At the ML-r2SCAN+rVV10 level, K(110) on LaOCl(001) (remark: this method failed a lab check) shows a work of separation W$_{sep}$ of 0.20 J m-2.
At the ML-r2SCAN level, a Ge$_{6}$Os$_{3}$RuW($\bar{2}$12) slab (P$\bar{1}$) (from the bulk band edges) shows an E$_{vac}$ − E$_{VBM}$ of 4.67 eV.